Task: estimate the ML-r²SCAN result for orthorhombic erbium nickel boride ErNiB4(010) in Pbam.
Answer: vacuum work function 4.8 eV